According to ML-DFT (r2SCAN), MgNi2HgPd4 [C2/c] has a resistivity × MFP along the best axis of 12.7 ×10⁻¹⁶ Ω m². At the ML-DFT (r2SCAN) level, Hf2Mn3Nb3Co4W3 [Pmc21] shows a spontaneous magnetization of 0.005 T. According to ML-r2SCAN, of the electrons alone, at long wavelengths, InLaTe3 [#36] has an optical birefringence of 0.379. At the ML-DFT (r2SCAN) level, Al3CNi5Zn2 [#59] shows an abs(P(E_F)) of 3.9 %.